Rough figures, taken from calculations and perturbed at random

approximate r2SCAN run on Ge [Fd-3m], Mo in interstitial configuration [0], diamond-cubic (remark: At the highest saddle the closed shell isn't the lowest electronic state; If the spin changes on the way, to 2 unpaired electrons, the barrier in r2SCAN in the smaller cell could be as low as 0.80 eV; If the spin changes on the way, to 4 unpaired electrons, the barrier in r2SCAN could be as low as 0.80 eV; If the spin changes on the way, to 4 unpaired electrons, the barrier in HSE06 could be as low as 0.87 eV) finished: migration energy (in all three dimensions) = 1.31 eV
approximate r2SCAN run on hafnon, HfSiO4, Zr(i), q = +4 finished: migration barrier (along [0 0 1]) = 1.6 eV
approximate r2SCAN run on La2O3 [P-3m1], +2 state of Zr interstitial, hexagonal, unpaired electrons: 2 finished: rate-limiting migration barrier (within the (0 0 1) plane) = 2.57 eV
approximate HSE06 run on α-quartz SiO2, diffusing Ge interstitials in the +2 charge state finished: migration barrier (along [0 0 1]) = 0.41 eV
approximate r2SCAN run on CaF2, mobile interstitial S carrying total charge +2, fluorite-type finished: migration energy (in all three dimensions) = 0.98 eV
approximate HSE06 run on In0.5Ga0.5As, with In and Ga in alternate (001) planes (the real alloy is mostly random), Ru atom at an interstitial site carrying total charge +2 (remark: At the highest saddle the closed shell isn't the lowest electronic state; If the spin changes on the way, to 2 unpaired electrons, the barrier in r2SCAN could be as low as 0.74 eV; If the spin changes on the way, to 2 unpaired electrons, the barrier in HSE06 could be as low as 0.81 eV) finished: kinetic barrier to long-range diffusion (within the (0 0 1) plane) = 1.22 eV
approximate r2SCAN run on bulk 2H-WS2, mobile interstitial Co [+1], unpaired electrons: 2 finished: rate-limiting migration barrier (within the (0 0 1) plane) = 0.07 eV
approximate r2SCAN run on TiO2, N on interstitial sites, q = +3, anatase finished: rate-limiting migration barrier (in all three dimensions) = 1.71 eV